ML-r2SCAN+U gives CrZnScF₈ (C2/m, #12) a log moment slope with log volume of 0.04.

ML-r2SCAN meta-GGA gives GaIrNiY₂ (Imm2, #44) a log moment slope with log volume of 3.36.